Estimated by a model fitted to DFT

Au, vacancy-assisted diffusion of substitutional Ag on Au sites by ML-estimated r2SCAN meta-GGA → migration barrier 0.87 eV
AlN, As hopping between interstitial positions, 1+ charge state by surrogate r2SCAN meta-GGA → migration barrier 1.23 eV
zinc blende BAs [F-43m], vacancy-assisted diffusion of substitutional Be on B sites, 2+ charge state by surrogate r2SCAN meta-GGA → migration barrier 3.13 eV
4H-SiC [P63mc], Mg hopping between interstitial positions, neutral charge state by surrogate HSE06 hybrid DFT → migration barrier 2.19 eV
rock salt ZrN [Fm-3m], vacancy-assisted diffusion of substitutional Al on N sites by ML-r2SCAN meta-GGA → migration barrier 3.94 eV
ZnTe [F-43m], Cr migration by the interstitial mechanism, zinc-blende, charge +1 by surrogate r2SCAN meta-GGA → migration barrier 0.52 eV
ZnSe, Mn hopping between interstitial positions, 2+ charge state by surrogate r2SCAN meta-GGA → migration barrier 0.68 eV
rutile GeO2 [P42/mnm], Cr hopping between interstitial positions, 1+ charge state by ML-r2SCAN meta-GGA → migration barrier 0.54 eV
fluorite-type CoSi2 [Fm-3m], vacancy-assisted diffusion of substitutional C on Co sites by estimated r2SCAN meta-GGA → migration barrier 2.82 eV
GaP, Ru hopping between interstitial positions, 3+ charge state by ML-estimated r2SCAN meta-GGA → migration barrier 1.43 eV
rutile TiO2 [P42/mnm], Ta hopping between interstitial positions, 5+ charge state by ML-estimated HSE06 hybrid DFT → migration barrier 1.31 eV
CdTe [F-43m], Mn migration by the vacancy mechanism, zinc-blende, on Cd's site, paired with a vacancy of Cd, charge -2 by surrogate r2SCAN meta-GGA → migration barrier 1.24 eV
Ru [P63/mmc], B migration by the vacancy mechanism, hcp, on Ru's site, paired with a vacancy of Ru by estimated r2SCAN meta-GGA → migration barrier 1.65 eV
YF3 [Pnma], Cr migration by the interstitial mechanism, orthorhombic, charge +3 by surrogate HSE06 hybrid DFT → migration barrier 1.86 eV
HfO2 [Pca21], Ba migration by the interstitial mechanism, polar orthorhombic, charge +2 by ML-estimated r2SCAN meta-GGA → migration barrier 1.91 eV
GaN, Ni hopping between interstitial positions, 1+ charge state by ML-r2SCAN meta-GGA → migration barrier 0.83 eV